Approximate values: calculated results with some random noise added.

Based on approximate r2SCAN, the segregation energy (from the interior of In0.5Al0.5As) for substitutional Ge on the Al, Ga or In site at the In$_{0.5}$Al$_{0.5}$As/In$_{0.5}$Ga$_{0.5}$As(001) heterointerface (0.72×10¹⁴ per cm²) is estimated at -0.1 eV.
Here the segregation energy (from the interior of Si) for Cl as an interstitial at the interface of Ge on Si(110) (1.59×10¹⁴ per cm²) (remark: another sort of site lies lower) is given by approximate r2SCAN as about -0.15 eV.
Note that the approximate HSE06 segregation energy (from the interior of Si0.5Ge0.5) for the Si$_{0.5}$Ge$_{0.5}$/Si(111) heterojunction with Be on an interfacial Ge or Si site (1.95×10¹⁴ per cm²) (remark: the alloy is an ordered stand-in) is about 0.1 eV.
Method: approximate HSE06; property: segregation energy (from the interior of Si0.75Ge0.25); structure: the Si$_{0.75}$Ge$_{0.25}$/Si(001) heterojunction with Li incorporated interstitially at the interface (1.69×10¹⁴ per cm²) (remark: the alloy is an ordered stand-in); value: -0.06 eV.
Our approximate HSE06 estimate of the segregation energy (from the interior of Ge) for Sb_Ge at the GaAs/Ge(110) heterointerface (1.46×10¹⁴ per cm²) is about 0.0 eV.
Next is S_Ge at the GaAs/Ge(001) heterointerface (1.55×10¹⁴ per cm²), where approximate r2SCAN puts the segregation energy (from the interior of Ge) at -0.7 eV.
The approximate r2SCAN segregation energy (from the interior of GaAs) for Se in place of As at the interface of AlAs on GaAs(001) (1.56×10¹⁴ per cm²) is -0.12 eV.
In the case of Si in place of Al, Ga or In at the interface of In0.5Al0.5As on In0.5Ga0.5As(001) (0.72×10¹⁴ per cm²), the segregation energy (from the interior of In0.5Al0.5As) from approximate r2SCAN is -0.24 eV.
Approximate r2SCAN segregation energy (from the interior of Si0.5Ge0.5) for the Si$_{0.5}$Ge$_{0.5}$/Si(111) heterojunction with Cu incorporated interstitially at the interface (0.65×10¹⁴ per cm²) (remark: another sort of site lies lower; the alloy is an ordered stand-in): about -0.32 eV.
[approximate HSE06] The segregation energy (from the interior of In0.5Ga0.5P) for Ge in place of Al, Ga or In at the interface of In0.5Al0.5P on In0.5Ga0.5P(001) (1.55×10¹⁴ per cm²) is -0.01 eV.
We report the approximate r2SCAN segregation energy (from the interior of In0.5Ga0.5P) for carbon sitting on arsenic or phosphorus sites where the In$_{0.5}$Ga$_{0.5}$P layer meets the underlying GaAs(001) (1.56×10¹⁴ per cm²) as about -0.24 eV.
The approximate r2SCAN prediction for the segregation energy (from the interior of In0.25Ga0.75N) of interstitial H at the In$_{0.25}$Ga$_{0.75}$N/GaN(0001) interface (0.95×10¹⁴ per cm²) is 0.0 eV.
With the approximate r2SCAN functional, the segregation energy (from the interior of In0.25Ga0.75N) for Sb replacing N at the interface between In$_{0.25}$Ga$_{0.75}$N and the GaN(0001) substrate (0.71×10¹⁴ per cm²) works out to -0.03 eV.
For the Si$_{0.75}$Ge$_{0.25}$/Si(001) heterojunction with O incorporated interstitially at the interface (1.69×10¹⁴ per cm²) (remark: the alloy is an ordered stand-in; a nearly equal site gives another shift), the segregation energy (from the interior of Si0.75Ge0.25) at the approximate r2SCAN level of theory is about 0.09 eV.
Here the segregation energy (from the interior of InP) for manganese sitting on aluminum or indium sites where the In$_{0.5}$Al$_{0.5}$As layer meets the underlying InP(001) (1.43×10¹⁴ per cm²) is given by approximate HSE06 as 0.0 eV.
What does approximate r2SCAN give for the segregation energy (from the interior of In0.25Ga0.75As) of zinc sitting on gallium or indium sites where the In$_{0.25}$Ga$_{0.75}$As layer meets the underlying GaAs(001) (1.56×10¹⁴ per cm²)? about 0.0 eV.
